Machine-learning estimates, not calculations

ML-predicted r2SCAN+rVV10 gives NaMgF₃(001) [Pnma]/SiC(110) [F4̄3m] an ideal work of separation of 2.17 J/m2. ML-predicted r2SCAN+rVV10 gives ScPt₃(110) [Pm3̄m]/Pt₂Ge₃(001) [Pnma] an ideal work of separation of 3.37 J/m2. ML-predicted r2SCAN+rVV10 gives P4/mmm TaRu(101) on Fm-3m BaTe(100) (remark: this method failed a lab check: work of separation) an ideal work of separation of 1.1 J/m2. ML-predicted r2SCAN+rVV10 predicts that Fm-3m Th(110) on Pnma Ca2Si(100) (remark: this method failed a lab check: work of separation) has an ideal work of separation of 1.41 J/m2. ML-predicted r2SCAN+rVV10 predicts that Pbam Y4C5(010) on P63/mmc TlInS2(0001) (remark: this method failed a lab check: work of separation) has an ideal work of separation of 1.54 J/m2. ML-predicted r2SCAN+rVV10 gives Fm-3m Ir(110) on P42/mnm MgF2(100) (remark: this method failed a lab check: work of separation) an ideal work of separation of 0.56 J/m2. ML-predicted r2SCAN+rVV10 gives LaS(100) [Fm3̄m]/Pb₂O₃(101̄) [P2₁/c] (remark: this method failed a lab check: work of separation) an ideal work of separation of 3.91 J/m2. ML-predicted r2SCAN+rVV10 predicts that Ir(100) [Fm3̄m]/TaB₂(101̄2) [P6/mmm] has an ideal work of separation of 5.52 J/m2. ML-predicted r2SCAN+rVV10 predicts that Cmcm LaRh(010) on I-4 Ni3P(110) has an ideal work of separation of 2.38 J/m2. ML-predicted r2SCAN+rVV10 gives Nb(110) [Im3̄m]/ZrSi(001) [Cmcm] an ideal work of separation of 3.45 J/m2. ML-predicted r2SCAN+rVV10 predicts that Fm-3m Co2MnSn(100) on C2/m CuAl(001) has an ideal work of separation of 3.98 J/m2. ML-predicted r2SCAN+rVV10 predicts that Cu₃Au(110) [Pm3̄m]/BiAlO₃(112̄0) [R3c] (remark: this method failed a lab check: work of separation) has an ideal work of separation of 1.49 J/m2. ML-predicted r2SCAN+rVV10 predicts that V₆C₅(0001) [P3₁12]/PdCoO₂(0001) [R3̄m] has an ideal work of separation of 5.88 J/m2. ML-predicted r2SCAN+rVV10 gives Ni₃Se₂(101̄1) [R32]/PtSb(101̄1) [P6₃/mmc] an ideal work of separation of 1.42 J/m2. ML-predicted r2SCAN+rVV10 predicts that NdZn(111) [Pm3̄m]/Cr₃Si(100) [Pm3̄n] has an ideal work of separation of 3.16 J/m2. ML-predicted r2SCAN+rVV10 predicts that PdHg(110) [P4/mmm]/WSi₂(101) [I4/mmm] has an ideal work of separation of 2.47 J/m2. ML-predicted r2SCAN+rVV10 predicts that AlB₂(101̄1) [P6/mmm]/CdSe(101̄0) [P6₃mc] (remark: this method failed a lab check: work of separation) has an ideal work of separation of 0.81 J/m2. ML-predicted r2SCAN+rVV10 predicts that Y(0001) bonded to molybdenum disilicide-structured WSi₂(001) (remark: this method has passed no lab check, and failed one on pairs that react) has an ideal work of separation of 3.91 J/m2. ML-predicted r2SCAN+rVV10 gives Sc₅Ge₃(101̄1) [P6₃/mcm]/BaTiO₃(210) [P4mm] (remark: this method failed a lab check: work of separation) an ideal work of separation of 2.21 J/m2. ML-predicted r2SCAN+rVV10 gives Ir(100) [Fm3̄m]/Sn(100) [I4₁/amd] an ideal work of separation of 3.86 J/m2. ML-predicted r2SCAN+rVV10 gives TaO₂(101) [P4₂/mnm]/Sr₃V₂O₈(0001) [R3̄m] (remark: this method failed a lab check: work of separation) an ideal work of separation of 1.47 J/m2. ML-predicted r2SCAN+rVV10 predicts that LaPt₂(111) [Fd3̄m]/CoPt(001) [P4/mmm] has an ideal work of separation of 3.56 J/m2. ML-predicted r2SCAN+rVV10 predicts that TiAl₃(101) [I4/mmm]/CdAs₂(110) [I4₁22] (remark: this method failed a lab check: work of separation) has an ideal work of separation of 1.93 J/m2. ML-predicted r2SCAN+rVV10 predicts that TaP(103) [I4₁md]/IrO₂(100) [P4₂/mnm] has an ideal work of separation of 2.57 J/m2. ML-predicted r2SCAN+rVV10 gives Ag₂BaSnS₄(100) [I222]/Sb₂Te₂Se(0001) [R3̄m] an ideal work of separation of 0.29 J/m2. ML-predicted r2SCAN+rVV10 predicts that Hf₅Te₄(110) [I4/m]/MgSc₂S₄(100) [Fd3̄m] (remark: this method failed a lab check: work of separation) has an ideal work of separation of 0.77 J/m2. ML-predicted r2SCAN+rVV10 predicts that NbRu(101) [P4/mmm]/Ta(110) [Im3̄m] has an ideal work of separation of 5.01 J/m2. ML-predicted r2SCAN+rVV10 predicts that Nb(110) bonded to rock salt-structured NbC(001) (remark: this method has passed no lab check, and failed one on pairs that react) has an ideal work of separation of 3.65 J/m2. ML-predicted r2SCAN+rVV10 gives TiGe₂(010) [Fddd]/GaSb(111)A [F4̄3m] (remark: this method failed a lab check: work of separation) an ideal work of separation of 1.31 J/m2. ML-predicted r2SCAN+rVV10 predicts that AuZn(110) [Pm3̄m]/LaMg₂(110) [Fd3̄m] has an ideal work of separation of 2.6 J/m2. ML-predicted r2SCAN+rVV10 predicts that Cd(101̄0) [P6₃/mmc]/Sc₂Te₃(001) [Fddd] (remark: this method failed a lab check: work of separation) has an ideal work of separation of 0.53 J/m2. ML-predicted r2SCAN+rVV10 predicts that NiGe(001) [Pnma]/LuPd(110) [Pm3̄m] has an ideal work of separation of 2.56 J/m2.